Please note that all values here are machine-learned estimates of the indicated method's results, not actual calculations or measurements. Some random noise has been added.

Using estimated HSE06 hybrid DFT, we find that the complex binding energy for neutral pair from neutral constituents (positive means attraction) for Sc on the Ce site adjacent to Ru on the Ce site in ceria (CeO2) (Fm-3m) is about 0.5 eV.
Turning to Sn(100) bonded to C40-type TaSi2(10-11) with 1 ML of titanium in between (remark: not checked against measurements), the estimated r2SCAN meta-GGA relaxed separation work (lower of the values for leaving the impurity on the film or on the substrate) amounts to about 3.0 J/m^2.
Note that the estimated r2SCAN meta-GGA best-site segregation energy for boron on the Ge sublattice sitting between the a-Al0.8Y0.2O1.5 film and the Ge(001) surface (remark: an idealized interface; a learned potential made the glass) is -1.5 eV.
The estimated HSE06 hybrid DFT value of the interstitial trapping energy for the aluminum interstitial trapped by a single SV defect in silicon (remark: all defects neutral) is 5.1 eV.
Note that the estimated HSE06 hybrid DFT complex binding energy (> 0 is attractive) for neutral defects for Ga on the In site paired with Ta in an interstitial position in cubic In2O3 is 1.40 eV.
Evaluating the pairing energy (neutral defects, positive if bound) for a Pt dopant on a Ge site neighboring a Si-site vacancy (PtGe–VSi) in zinc blende Si0.5Ge0.5 (long-range-ordered alloy) with estimated HSE06 hybrid DFT gives about 1.7 eV.
[estimated r2SCAN meta-GGA] The interfacial dopant segregation energy for cobalt at an interstitial site where YZn3 (relaxed from COD 2106397) meets Si(110) (remark: an idealized interface) is -1.7 eV.
Property: dopant segregation energy (positive if the dopant prefers the semiconductor interior to every interface site); system: scandium at an interstitial site at the interface of Si(001) with an overlayer of Cu (remark: an idealized interface); estimated r2SCAN meta-GGA value: -2.3 eV.
For the interfacial work of separation (both surfaces relaxed, impurity retained by the one that binds it more strongly) for an overlayer of Ru(0001) on tugarinovite-type MoO2(100) with phosphorus at 12.2 atoms per nm² at the buried interface (remark: this method has passed no lab check, and failed one on pairs that react), the estimated r2SCAN+rVV10 value is about 1.22 J/m^2.
According to estimated r2SCAN+rVV10, the relaxed separation energy per unit area for a film of Co(0001) on pseudobrookite-type Ta3N5(011) with 11.6 boron atoms per square nanometre at the interface (remark: this method failed its lab check) equals 2.3 J/m^2.
